Ba2In in I4/mmm, (210) facet
functional: ML-DFT-PBEsol
surface energy: 0.4 J/m2

CuGeO3 in Pmmn, (100) facet
functional: ML-r2SCAN+U+rVV10
surface energy: 0.3 J/m2